README: all listed values are machine-learned estimates of what the stated method would give and should not be cited as calculations or measurements. Some random noise has been added.

In estimated HSE, the complex binding energy (isolated defects minus complex) for neutral pair from neutral constituents associated with the Co_i–Ag_Ge complex in germanium (Ge) is 1.4 eV.
Entry for diamond cubic Si (Fd-3m) containing interstitial gold attached to a single Se3V defect: estimated HSE interstitial trapping energy (energy before capture minus energy after, neutral charge states throughout) = about 3.0 eV.
For reference, the estimated HSE E_b (neutral defects, energy cost of separating the pair) for Br on Si's site next to interstitial Ag in diamond cubic Si (Fd-3m) is 1.6 eV.
Estimated HSE | the Nb–B complex (Nb_{i}–B_{i}) in zincblende SiGe (ordered alloy) | complex binding energy (neutral pair from neutral constituents, positive means attraction) | about 1.65 eV
Property: binding energy of the complex (positive means attraction) for neutral defects; system: a pair made of Sn incorporated on the Si sublattice and an interstitial Ru atom in zincblende SiGe (ordered arrangement of the alloy atoms); estimated HSE value: -0.1 eV.
For reference, the estimated HSE capture energy (drop in energy on adding one neutral interstitial to the neutral cluster) for the Ru_i defect bound to a dopant-vacancy complex of composition MgV in Ge is 2.7 eV.
